Estimated by a model fitted to DFT

Compound, Theory, Remark, Work of separation [J/m²]
Fm-3m DyH2(110) on Fd-3m Ag2MoO4(110), ML-predicted r2SCAN+rVV10, this method failed a lab check: work of separation, 2.58
rhombohedral Bi2Te2Se(0001) with a cubic LaPt2(111) overlayer, ML-predicted r2SCAN+rVV10, this method failed a lab check: work of separation, 1.42